Rough figures, taken from calculations and perturbed at random

With approximate HSE06, we obtain for a nearest-neighbor pair of substitutional La on the Zr sublattice and a Cl atom occupying an O site in m-ZrO2 a binding energy for Cl_O(0) + La_Zr(-1) → Cl_O–La_Zr(-1) of 0.33 eV.

Calculations on the Ba_Hf-Mg_Hf complex in m-HfO2 with approximate HSE06 (remark: the host may rearrange around Ba_Hf–Mg_Hf(0); the host may rearrange around Ba_Hf(0)) yield a pair binding energy at total charge 0 of 1.24 eV.

With approximate HSE06, we obtain for the N_O-P_Si complex in hafnon, HfSiO4 an energy released by the reaction N_O(-1) + P_Si(-1) → N_O–P_Si(-2) of 0.09 eV.

With approximate HSE06, we obtain for a vacancy left by a missing Ca atom and a vacant F site on neighbouring sites in fluorite CaF2 (remark: the host may rearrange around v_Ca–v_F(+2); a lower state of v_Ca–v_F(+2) may be missing; the host may rearrange around v_Ca(+1); a lower state of v_Ca(+1) may be missing) a binding energy (positive if they attract) (Fermi level at the host's own trapped hole's level) of 0.04 eV.

With approximate HSE06, we obtain for a single Al atom replacing Ga paired with a single F atom replacing N at nearest-neighbour distance in wurtzite GaN an association energy for Al_Ga(0) + F_N(0) → Al_Ga–F_N(0) of 0.57 eV.

Calculations on the nearest-neighbour configuration of an extra Na atom between lattice sites and B occupying one Si site in silicon with approximate HSE06 yield a binding energy of the 0 complex of 0.36 eV.

With approximate HSE06, we obtain for Al on Si's site next to B on C's site in 4H-SiC (space group P63mc) a complex binding energy for total charge 0 of 1.2 eV.

With approximate HSE06, we obtain for substitutional hafnium on the indium sublattice next to molybdenum in place of one indium atom in bixbyite In2O3 a pair binding energy at total charge +3 of -0.57 eV.

Calculations on O occupying one P site and S substituting for P side by side in zinc-blende GaP with approximate HSE06 (remark: the host may rearrange around O_P–S_P(0)) yield a defect-pair binding energy for O_P(-1) + S_P(+1) → O_P–S_P(0) of 1 eV.

With approximate HSE06, we obtain for N on O's site next to interstitial Cu in α-quartz SiO2 a binding energy for N_O(-1) + Cu_i(+1) → N_O–Cu_i(0) of 2.34 eV.

With approximate HSE06, we obtain for a vacancy on the phosphorus site beside magnesium substituting for indium in zinc-blende InP a binding energy associated with Mg_In(-1) + v_P(+3) → Mg_In–v_P(+2) of 1.31 eV.

Calculations on Ga on Zn's site next to a vacancy of Zn in wurtzite ZnO with approximate HSE06 yield a charge-neutral pair binding energy of 2.18 eV.